In<sub>0.125</sub>Al<sub>0.875</sub>P/Hg<sub>0.25</sub>Zn<sub>0.75</sub>S<sub>0.5</sub>Se<sub>0.5</sub> heterojunction, (110) orientation, at the in-plane lattice constant of Ge
functional: ML-HSE06+SOC
remark: this method failed a lab check
electron barrier from the first layer into the second: -0.48 eV

In<sub>0.5</sub>Al<sub>0.4375</sub>Ga<sub>0.0625</sub>As/Hg<sub>0.6875</sub>Cd<sub>0.1875</sub>Mg<sub>0.125</sub>S<sub>0.875</sub>Se<sub>0.125</sub> heterojunction, (001) orientation, at the in-plane lattice constant of Zn<sub>0.5</sub>Cd<sub>0.5</sub>Se
functional: ML-HSE06+SOC
remark: this method failed a lab check
electron barrier from the first layer into the second: -0.95 eV

Hg0.5625Zn0.4375S/AlAs0.5P0.5 on Al0.1875Ga0.8125As(001)
functional: ML-HSE06+SOC
remark: this method failed a lab check
electron barrier from the first layer into the second: 0.89 eV

In<sub>0.75</sub>Ga<sub>0.25</sub>As/In<sub>0.6875</sub>Al<sub>0.0625</sub>Ga<sub>0.25</sub>As<sub>0.6875</sub>Sb<sub>0.3125</sub> heterojunction, (001) orientation, at the in-plane lattice constant of GaSb
functional: ML-HSE06+SOC
remark: this method failed a lab check
electron barrier from the first layer into the second: 0.22 eV

In<sub>0.1875</sub>Al<sub>0.6875</sub>Ga<sub>0.125</sub>As<sub>0.75</sub>Sb<sub>0.25</sub>/In<sub>0.5625</sub>Ga<sub>0.4375</sub>As heterojunction, (001) orientation, at the in-plane lattice constant of InP
functional: ML-HSE06+SOC
remark: this method failed a lab check
electron barrier from the first layer into the second: -0.89 eV

In<sub>0.125</sub>Ga<sub>0.875</sub>As<sub>0.8125</sub>P<sub>0.1875</sub>/AlAs<sub>0.6875</sub>Sb<sub>0.3125</sub> heterojunction, (001) orientation, at the in-plane lattice constant of Al<sub>0.5</sub>Ga<sub>0.5</sub>As
functional: ML-HSE06+SOC
remark: this method failed a lab check
electron barrier from the first layer into the second: 0.09 eV

Si0.375Ge0.625/Si on GaAs(110)
functional: ML-HSE06+SOC
remark: this method failed a lab check
electron barrier from the first layer into the second: -0.38 eV

In<sub>0.8125</sub>Al<sub>0.1875</sub>As/In<sub>0.125</sub>Al<sub>0.5625</sub>Ga<sub>0.3125</sub>Sb heterojunction, (001) orientation, at the in-plane lattice constant of In<sub>0.75</sub>Al<sub>0.25</sub>As
functional: ML-HSE06+SOC
remark: this method failed a lab check
electron barrier from the first layer into the second: 0.97 eV

In<sub>0.125</sub>Al<sub>0.875</sub>N/In<sub>0.375</sub>Ga<sub>0.625</sub>N heterojunction, (0001) orientation, at the in-plane lattice constant of GaN
functional: ML-HSE06+SOC
remark: this method failed a lab check
electron barrier from the first layer into the second: -1.53 eV

germanium/InAs<sub>0.4375</sub>P<sub>0.5625</sub> heterojunction, (001) orientation, at the in-plane lattice constant of In<sub>0.125</sub>Al<sub>0.875</sub>As
functional: ML-HSE06+SOC
remark: this method failed a lab check
electron barrier from the first layer into the second: -0.19 eV

zinc selenide/In<sub>0.6875</sub>Al<sub>0.1875</sub>Ga<sub>0.125</sub>P heterojunction, (110) orientation, at the in-plane lattice constant of ZnSe
functional: ML-HSE06+SOC
remark: this method failed a lab check
electron barrier from the first layer into the second: 0.06 eV

Si/GaAs on GaAs0.0625P0.9375(001)
functional: ML-HSE06+SOC
remark: this method failed a lab check
electron barrier from the first layer into the second: 0.57 eV

Al<sub>0.625</sub>Ga<sub>0.375</sub>P<sub>0.625</sub>Sb<sub>0.375</sub>/GaAs<sub>0.0625</sub>P<sub>0.9375</sub> heterojunction, (001) orientation, at the in-plane lattice constant of AlAs
functional: ML-HSE06+SOC
remark: this method failed a lab check
electron barrier from the first layer into the second: -0.12 eV

In<sub>0.4375</sub>Ga<sub>0.5625</sub>As/AlAs<sub>0.3125</sub>Sb<sub>0.6875</sub> heterojunction, (001) orientation, at the in-plane lattice constant of GaSb
functional: ML-HSE06+SOC
remark: this method failed a lab check
electron barrier from the first layer into the second: 1.09 eV

Si<sub>0.125</sub>Ge<sub>0.875</sub>/Si<sub>0.78125</sub>Ge<sub>0.21875</sub> heterojunction, (001) orientation, at the in-plane lattice constant of Si<sub>0.21875</sub>Ge<sub>0.78125</sub>
functional: ML-HSE06+SOC
remark: this method failed a lab check
electron barrier from the first layer into the second: -0.60 eV

AlAs<sub>0.1875</sub>P<sub>0.8125</sub>/AlAs<sub>0.625</sub>P<sub>0.375</sub> heterojunction, (001) orientation, at the in-plane lattice constant of GaP<sub>0.3125</sub>Sb<sub>0.6875</sub>
functional: ML-HSE06+SOC
remark: this method failed a lab check
electron barrier from the first layer into the second: 0.16 eV

In0.625Al0.0625Ga0.3125As/In0.75Ga0.25P on InAs(001)
functional: ML-HSE06+SOC
remark: this method failed a lab check
electron barrier from the first layer into the second: 0.39 eV

In0.8125Ga0.1875As/In0.125Al0.875As0.3125Sb0.6875 on GaAs(001)
functional: ML-HSE06+SOC
remark: this method failed a lab check
electron barrier from the first layer into the second: 0.60 eV

gallium antimonide/In<sub>0.8125</sub>Al<sub>0.1875</sub>Sb heterojunction, (001) orientation, at the in-plane lattice constant of GaSb
functional: ML-HSE06+SOC
remark: this method failed a lab check
electron barrier from the first layer into the second: 0.06 eV

Si0.875Sn0.125/Si0.09375Ge0.90625 on In0.25Ga0.75P(001)
functional: ML-HSE06+SOC
remark: this method failed a lab check
electron barrier from the first layer into the second: 0.43 eV

GaAs<sub>0.6875</sub>Sb<sub>0.3125</sub>/In<sub>0.5</sub>Ga<sub>0.5</sub>As heterojunction, (001) orientation, at the in-plane lattice constant of GaAs
functional: ML-HSE06+SOC
remark: this method failed a lab check
electron barrier from the first layer into the second: -0.42 eV

In<sub>0.8125</sub>Ga<sub>0.1875</sub>As/Al<sub>0.1875</sub>Ga<sub>0.8125</sub>Sb heterojunction, (001) orientation, at the in-plane lattice constant of AlAs
functional: ML-HSE06+SOC
remark: this method failed a lab check
electron barrier from the first layer into the second: 0.71 eV

indium arsenide/In<sub>0.25</sub>Al<sub>0.4375</sub>Ga<sub>0.3125</sub>As<sub>0.3125</sub>Sb<sub>0.6875</sub> heterojunction, (001) orientation, at the in-plane lattice constant of ZnTe
functional: ML-HSE06+SOC
remark: this method failed a lab check
electron barrier from the first layer into the second: 1.00 eV

GaAs<sub>0.6875</sub>Sb<sub>0.3125</sub>/In<sub>0.5</sub>Al<sub>0.5</sub>As heterojunction, (001) orientation, at the in-plane lattice constant of InP
functional: ML-HSE06+SOC
remark: this method failed a lab check
electron barrier from the first layer into the second: 0.19 eV